| crystal | symmetry | case | functional | remark | result |
|---|---|---|---|---|---|
| ScNbS4 | P-3m1 | - | ML-r2SCAN+rVV10 | - | estimated band gap 0.16 eV |
| LaW on amorphous HfSiO4 | - | - | ML-r2SCAN | a learned potential made the glass; this method failed a lab check | effective work function 3.69 eV |
| cubic tungsten dinitride | Fd-3m, cubic | H interstitial | ML-r2SCAN with HSE06 band edges | further charges may be stable | transition level above valence band (+1/0) 1.40 eV |
| glassy Te-Ge-Sb (43 at.% Ge and 7 at.% Sb, balance Te) | - | - | ML-r2SCAN+rVV10 | a learned potential made the glass | density 5.59 g/cm³ |